Machine-learning estimates, not calculations

compound	theory	remark	work of separation [J/m²]
film of Cu (111) on SrSnO₃ (001)	estimated r2SCAN+rVV10	this method failed a lab check: a work of adhesion's change between two substrates	1.59
MgAg (110) on WTe₂ (001)	estimated r2SCAN+rVV10	-	0.69